Surrogate-model predictions

At the ML-r²SCAN+rVV10 level, tetragonal Ni3P (110)/orthorhombic Cs2P3 (111) (remark: this method failed a lab check: work of separation) shows an ideal work of separation of 0.87 J/m^2.
According to ML-r²SCAN+rVV10, cubic V3Sn (111)/rhombohedral Ge4As2Te7 (0001) (remark: this method failed a lab check: work of separation) has an ideal work of separation of 2.53 J/m^2.